Estimates for ideal, clean interfaces

According to ML-r2SCAN+rVV10, Pm-3n V3Ge(111) on R-3m RbLaO2(0001) (remark: this method failed a lab check: work of separation) has a separation work of 0.3 J/m^2. According to ML-r2SCAN+rVV10, Pm-3m CoAl(110) on Fm-3m Au(110) has a separation work of 3.1 J/m^2. At the ML-r2SCAN+rVV10 level, tetragonal Cu2CdSnTe4(001) covered by cubic Cu(111) (remark: this method failed a lab check: work of separation) shows a separation work of 1.3 J/m^2. At the ML-r2SCAN+rVV10 level, cubic Co2MnSi(211) covered by hexagonal TiB2(0001) shows a separation work of 4.9 J/m^2. At the ML-r2SCAN+rVV10 level, rhombohedral Bi2Se3(0001) covered by tetragonal CuGaTe2(110) shows a separation work of 0.2 J/m^2. According to ML-r2SCAN+rVV10, cubic SrHg(100) covered by tetragonal WSi2(110) has a separation work of 2.1 J/m^2. At the ML-r2SCAN+rVV10 level, trigonal Nd2O2S(0001) covered by orthorhombic CaBr2(110) shows a separation work of 0.4 J/m^2. According to ML-r2SCAN+rVV10, orthorhombic Sr2Si(001) covered by orthorhombic HfSi2(010) (remark: this method failed a lab check: work of separation) has a separation work of 1.6 J/m^2. According to ML-r2SCAN+rVV10, Fm-3m GeTe(100) on P-4m2 AlInP2(112) [zincblende (110)] has a separation work of 0.8 J/m^2. At the ML-r2SCAN+rVV10 level, Pnma PdGe(101) on I41/amd Mo2N(001) shows a separation work of 2.8 J/m^2. According to ML-r2SCAN+rVV10, tetragonal Ba2PbO4(001) covered by hexagonal RhTe(10-10) (remark: this method failed a lab check: work of separation) has a separation work of 0.5 J/m^2. According to ML-r2SCAN+rVV10, Pm-3n W(110) on C2/m NbTe2(20-1) has a separation work of 2.1 J/m^2. According to ML-r2SCAN+rVV10, Fm-3m LaTe(100) on P63mc MgTe(10-10) (remark: this method failed a lab check: work of separation) has a separation work of 0.5 J/m^2. At the ML-r2SCAN+rVV10 level, cubic Fe4N(110) covered by orthorhombic Nb3B4(001) shows a separation work of 4.3 J/m^2. At the ML-r2SCAN+rVV10 level, orthorhombic Zn2SnO4(010) [spinel (110)] covered by rhombohedral CsGeI3(11-20) shows a separation work of 0.5 J/m^2. According to ML-r2SCAN+rVV10, cubic Ag(111) covered by cubic PaN(111) has a separation work of 2.7 J/m^2. At the ML-r2SCAN+rVV10 level, rhombohedral LiPb(10-11) covered by orthorhombic V6Si5(010) shows a separation work of 1.8 J/m^2. According to ML-r2SCAN+rVV10, hexagonal Zr(0001) covered by tetragonal Zr3Te(100) has a separation work of 2.9 J/m^2. At the ML-r2SCAN+rVV10 level, cubic ThGe(100) covered by cubic Ir3Ge7(100) shows a separation work of 2.1 J/m^2. At the ML-r2SCAN+rVV10 level, tetragonal MoB(001) covered by hexagonal Mg(10-10) shows a separation work of 2.5 J/m^2. At the ML-r2SCAN+rVV10 level, I4/mmm ZrAl3(101) on R-3m RbLaSe2(0001) (remark: this method failed a lab check: work of separation) shows a separation work of 0.3 J/m^2. At the ML-r2SCAN+rVV10 level, trigonal GeO2(10-10) covered by tetragonal MoO2(100) (remark: this method failed a lab check: work of separation) shows a separation work of 2.8 J/m^2. At the ML-r2SCAN+rVV10 level, orthorhombic SrCaSi(001) covered by rhombohedral KSmS2(0001) shows a separation work of 0.6 J/m^2. According to ML-r2SCAN+rVV10, I41/amd ZrSiO4(110) on I4/mcm SrS2(001) has a separation work of 0.9 J/m^2.